In place of calculations or measurements, all entries below give a machine-learned model's estimate of what the named method would yield. Some random noise has been added.

The short answer is that the estimated DFT (r2SCAN) relaxed separation work for Al(111) on SrF2(110) with chlorine impurities at 2.8e14 cm⁻² trapped beneath the film (remark: not checked against measurements) is about 0.5 J/m2.
Estimated DFT (r2SCAN) | Sn(100) bonded to VN(001) with 8.0 oxygen atoms per square nanometre in between (remark: not checked against measurements) | interfacial work of separation (both surfaces relaxed, impurity retained by the one that binds it more strongly) | 1.0 J/m2
Based on estimated hybrid DFT (HSE06), the pair binding energy (neutral defects, positive if bound) for the O$_{S}$–Nb$_{i}$ pair in 2H-molybdenum disulphide is estimated at 1.0 eV.
For the relaxed separation work for the Bi(0001)/Ta-terminated Ta2AlC(0001) interface with 6.5e14 atoms/cm² of chlorine (remark: this method has passed no lab check, and failed one on pairs that react), the estimated r2SCAN+rVV10 value is 0.45 J/m2.
When the manganese-manganese pair (Mnᵢ–Mn_La) in A-La₂O₃ is treated with estimated hybrid DFT (HSE06), the binding energy (positive if they attract) (between neutral defects) is 3.2 eV.
Note that the estimated DFT (r2SCAN) segregation energy (dopant energy at the best interface site minus that inside the semiconductor) for a single nitrogen interstitial sitting between the Ni3Sn4 film and the Si(111) surface (remark: an idealized interface) is -1.5 eV.
In the estimated DFT (r2SCAN) description of the Mg_Ge substitutional defect sitting between the NiSi film and the Ge(001) surface (remark: an idealized interface), the solute segregation energy (energy with the dopant at its preferred interface site less that with it in the semiconductor) is -2.2 eV.
At the estimated hybrid DFT (HSE06) level, the binding energy (positive if they attract) (between neutral defects) for Be on Si's site next to Ta on Si's site in diamond cubic Si (Fd-3m) is about 1.99 eV.
The binding energy (positive if they attract) (between neutral defects) that estimated hybrid DFT (HSE06) assigns to an As–Pt defect pair (As_O–Pt_Y) in C-type yttria is 2.1 eV.
Within estimated hybrid DFT (HSE06), the binding energy (isolated defects minus complex) for neutral pair from neutral constituents for barium at the lanthanum position adjacent to antimony at the oxygen position in hexagonal La2O3 comes to 0.0 eV.
Density functional theory with estimated hybrid DFT (HSE06) puts the interstitial trapping energy (energy before capture minus energy after, neutral charge states throughout) for interstitial hafnium added to a vacancy whose nearest neighbours include two B in Si-I at about 4.4 eV.
Going by estimated DFT (r2SCAN), the relaxed work of separation for a layer of Ni(111) on a substrate of Hf-terminated SrHfO3(010) with 5.0e14 sulfur atoms per square centimetre sandwiched between them (remark: not checked against measurements) should be 0.13 J/m2.
Checked the estimated hybrid DFT (HSE06) interstitial binding energy (relative to the existing neutral cluster and a distant neutral interstitial, positive if bound) for the chlorine interstitial held at a single Sb2V defect in diamond-cubic Ge and got 2.6 eV.
The segregation energy obtained with estimated DFT (r2SCAN) for aluminum at an interstitial site at the buried interface of NbAl3-covered Si(001) (remark: an idealized interface) is -1.2 eV.
For the complex binding energy (energy cost of separating the pair) for neutral pair from neutral constituents for substitutional Ti on the Zn site paired with substitutional Si on the Zn site in zinc blende ZnTe, the estimated hybrid DFT (HSE06) value is about 0.92 eV.
Q: What is the estimated DFT (r2SCAN) work of separation (relaxed separated slabs minus the joined interface, per unit area, with the impurity on its preferred side) for In(101) in contact with C-terminated W2C(110) across an interface containing 6.3e14 atoms/cm² of boron (remark: not checked against measurements)? A: about 0.95 J/m2.
Next is a vacancy of Ge next to Na on Ge's site in diamond-cubic Ge (Fd-3m), where estimated hybrid DFT (HSE06) puts the binding energy of the complex (neutral pair from neutral constituents, positive = bound) at 2.4 eV.
The short answer is that the estimated DFT (r2SCAN) dopant segregation energy (best interface site relative to the semiconductor interior, negative if the interface is preferred) for the aluminum interstitial placed at the PtIn2-on-Ge(001) interface (remark: an idealized interface) is -2.1 eV.
